Rough figures, taken from calculations and perturbed at random

wurtzite BeO (space group #186), Li_Be-F_O pair
functional: approximate HSE06 hybrid DFT
remark: some electrons of F_O(-3) may be the host's own
binding energy (positive if they attract) (Fermi level at the conduction band's bottom): -1.45 eV

wurtzite GaN (space group P63mc), Li on Ga's site next to interstitial F
functional: approximate HSE06 hybrid DFT
remark: Li_Ga–F_i(0) can rearrange into a lower defect; Li_Ga–F_i can rearrange into a lower defect; F_i can rearrange into a lower defect
binding energy (positive if they attract) (between neutral defects): 2.76 eV

GaInO4Zn (space group #10), V_In-Sn_Ga pair, ordered mixed crystal
functional: approximate HSE06 hybrid DFT
remark: the host may rearrange around Sn_Ga–v_In(+1); Sn_Ga–v_In(-1) can rearrange into a lower defect; Sn_Ga–v_In can rearrange into a lower defect
transition level above valence band (+1/-1): 1.09 eV

cuprite (Cu2O), H_i-V_O pair
functional: approximate HSE06 hybrid DFT
remark: the atom fills the vacancy
binding energy (positive if they attract) (v_O(0) + H_i(+1) → v_O–H_i(+1)): 0.97 eV

AlN, V_N-Li_Al pair
functional: approximate HSE06 hybrid DFT
binding energy (positive if they attract) (Li_Al(0) + v_N(+2) → Li_Al–v_N(+2)): 2.84 eV

O3Y2 (space group #206), phosphorus hopping between interstitial positions, bixbyite, charge state +5
functional: approximate r2SCAN meta-GGA
remark: r2SCAN's barrier changed by -0.50 eV from the smaller supercell to the larger, so it may not be converged in the cell's size
migration barrier (in all three dimensions): 2.9 eV

monoclinic O2Zr (space group #14), V_O-Ca_Zr pair
functional: approximate HSE06 hybrid DFT
remark: the host may rearrange around Ca_Zr–v_O(+2); a lower state of Ca_Zr–v_O(+2) may be missing
transition level above valence band (+2/0): 0.93 eV

HfO4Zr (space group #7), Y_Zr-La_Hf pair, ordered mixed crystal
functional: approximate HSE06 hybrid DFT
remark: the host may rearrange around La_Hf–Y_Zr(+2); the host may rearrange around La_Hf(+2); the host may rearrange around Y_Zr(+1)
binding energy (positive if they attract) (Fermi level at the host's own trapped hole's level): 0.17 eV

alpha-quartz GeO2, H_i-V_Ge pair
functional: approximate HSE06 hybrid DFT
remark: v_Ge–H_i(-3) may not be converged; v_Ge–H_i can rearrange into a lower defect; v_Ge(-4) may not be converged; v_Ge can rearrange into a lower defect; the host may rearrange around H_i(-1)
binding energy (positive if they attract) (Fermi level at the conduction band's bottom): 2.96 eV

molybdenite (MoS2) (space group #194), Se_S-Cl_S pair
functional: approximate HSE06 hybrid DFT
binding energy (positive if they attract) (Cl_S(+1) + Se_S(0) → Cl_S–Se_S(+1)): -0.16 eV

3C-CSi (space group #216), H_i-H_i pair
functional: approximate HSE06 hybrid DFT
transition level below conduction band (+2/0): 1.26 eV

ferroelectric orthorhombic HfO2, V_O-Si_Hf pair
functional: approximate HSE06 hybrid DFT
binding energy (positive if they attract) (Si_Hf(-2) + v_O(-2) → Si_Hf–v_O(-4)): 1.67 eV

Al2O3 (space group #12), argon hopping between interstitial positions, θ-phase, charge state 0
functional: approximate HSE06 hybrid DFT
migration barrier (along [0 1 0]): 0.7 eV

MgO, Sc_Mg-N_O pair
functional: approximate HSE06 hybrid DFT
binding energy (positive if they attract) (N_O(0) + Sc_Mg(+1) → N_O–Sc_Mg(+1)): 0.08 eV

beta-Si3N4 (space group P63/m), Al on Si's site next to interstitial O
functional: approximate HSE06 hybrid DFT
binding energy (positive if they attract) (Fermi level at the valence band's top): 0.09 eV

zircon (O4SiZr), N_O-La_Zr pair
functional: approximate HSE06 hybrid DFT
remark: La_Zr–N_O(+5) may not be converged; the host may rearrange around La_Zr–N_O(+5); N_O(+5) can rearrange into a lower defect; N_O(+5) may not be converged; the host may rearrange around N_O(+5)
binding energy (positive if they attract) (La_Zr(0) + N_O(+5) → La_Zr–N_O(+5)): 0.99 eV